1. Yb4Ga15As15P3 [R3, #146]: ML-HSE predicted band gap 0.66 eV
2. K8Na8Pb7TiF48 [P312, #149]: ML-PBE0 predicted band gap 6.59 eV
3. Ca3Ga2Ag3BiF18 [P3, #143]: ML-PBE0 predicted band gap 5.73 eV
4. ZnAl2GeN4 [I-42m, #121]: ML-HSE predicted band gap 4.25 eV
5. MoBr2·2H2O [C2/c, #15]: ML-HSE predicted band gap 2.06 eV
6. CaMn4S5 (calcium manganese sulfide) [P3m1, #156]: ML-HSE predicted band gap 2.97 eV
7. MnSi2P2Cl2 [R-3m, #166]: ML-HSE predicted band gap 1.85 eV
8. AcNpN3 (actinium neptunium nitride) [R-3c, #167]: ML-HSE06+D3 predicted band gap 1.92 eV
9. Cs5Mg2PdF11 [P42/mnm]: ML-HSE predicted band gap 4.15 eV
10. BaMn2SbAs [C2/m, #12]: ML-HSE predicted band gap 0.84 eV
11. Ag2HgGeTe4 [Pc, #7]: ML-HSE predicted band gap 0.73 eV
12. FeSi4As4 [P1]: ML-HSE predicted band gap 1.76 eV